YNi2P2 (P2_1/c, #14); ML-r2SCAN; lowest plasmon: 18.6 eV
CaNi4Cu8 (I4/mmm); ML-r2SCAN; lowest plasmon: 8.8 eV
CaMn6Sb2 (C2/m, #12); ML-r2SCAN; lowest plasmon: 15.2 eV
Sr5MgAl4 (P4/mmm); ML-r2SCAN; lowest plasmon: 10.2 eV
La3As2Te (Immm, #71); ML-r2SCAN+rVV10; lowest plasmon: 1.0 eV
Ba2La2Cu (P-31m, #162); ML-r2SCAN; lowest plasmon: 8.2 eV
Hf3Si2Zn9 (Immm, #71); ML-r2SCAN; lowest plasmon: 15.5 eV
Gd5In3O (I4/mcm, #140); ML-r2SCAN; lowest plasmon: 12.2 eV
Ca2Ir5Zn12 (R-3m, #166); ML-r2SCAN; lowest plasmon: 13.9 eV
SrCo4B (P6/mmm); ML-r2SCAN; lowest plasmon: 12.2 eV
La3YTi2Co6Si8 (P3m1, #156); ML-r2SCAN; lowest plasmon: 15.8 eV
TiAl4Ga4Au (P-1); ML-r2SCAN; lowest plasmon: 15.0 eV
InGaReGe4Ru (Cmcm, #63); ML-r2SCAN; lowest plasmon: 17.8 eV
Ti2NbZnC (P-3m1, #164); ML-r2SCAN; lowest plasmon: 16.7 eV
Sr6MgCu (Amm2); ML-r2SCAN; lowest plasmon: 5.8 eV
Sc6Sb3CSe2 (C2/m, #12); ML-r2SCAN; lowest plasmon: 17.0 eV
BaIn9Sn9Ru12 (Amm2, #38); ML-r2SCAN; lowest plasmon: 14.4 eV
Ba2Sm2Cu (P4/mmm); ML-r2SCAN; lowest plasmon: 8.6 eV
FeTiCu4Zn2 (P4/mmm); ML-r2SCAN; lowest plasmon: 13.8 eV
Sc3Sn2N4 (C2/m, #12); ML-r2SCAN; lowest plasmon: 12.2 eV
yttrium(II) hydride (Fm-3m, #225); ML-r2SCAN; lowest plasmon: 1.6 eV
Y2AgFeIn4 (Amm2, #38); ML-r2SCAN; lowest plasmon: 12.4 eV
Zr5TiSi4 (P4/m); ML-r2SCAN; lowest plasmon: 17.7 eV
Zr4CNS2 (P-3m1, #164); ML-r2SCAN; lowest plasmon: 19.8 eV
Sr2Zn6Ga3 (P-62m); ML-r2SCAN; lowest plasmon: 12.0 eV
TaFeRhSi (P4, #75); ML-r2SCAN; lowest plasmon: 21.5 eV
Cu3Ni2Zn (Fd-3m, #227); ML-r2SCAN; lowest plasmon: 10.5 eV
Mg2Rh3Ga (Cmmm, #65); ML-r2SCAN; lowest plasmon: 17.6 eV
U2Cr2C3 (C2/m, #12); ML-r2SCAN; lowest plasmon: 16.9 eV
V7Bi2 (P-62m, #189); ML-r2SCAN; lowest plasmon: 18.6 eV
RuMo (Fd-3m, #227); ML-r2SCAN; lowest plasmon: 10.4 eV
Y3Au2Ga7 (Cmmm, #65); ML-r2SCAN; lowest plasmon: 13.8 eV